Estimated by a model fitted to DFT

We ran estimated HSE06 on a potassium substitutional on hafnium paired with a lanthanum substitutional on zirconium in ZrHfO$_{4}$ [Pc] (long-range-ordered alloy) (remark: shallow levels aren't counted) and found that its transition level ε(2-/0) measured down from the CBM is 4.4 eV.
When a hydrogen interstitial paired with a potassium interstitial in C [Fd-3m] is calculated with surrogate HSE06 (remark: shallow levels aren't counted), the transition level ε(1+/2+) measured from the VBM is 0.53 eV.
We ran surrogate HSE06 on a chlorine substitutional on oxygen paired with a molybdenum substitutional on zirconium in m-ZrO$_{2}$ and found that its pairing energy (isolated defects minus complex) for $\mathrm{Cl_{O}}^{0}$ + $\mathrm{Mo_{Zr}}^{1-}$ → ($\mathrm{Cl_{O}}$–$\mathrm{Mo_{Zr}}$)$^{1-}$ is 0.78 eV.
We ran estimated r2SCAN on $\mathrm{W_{i}}$ diffusion in zinc-blende ZnSe (neutral charge state) and found that its migration barrier is 1.14 eV.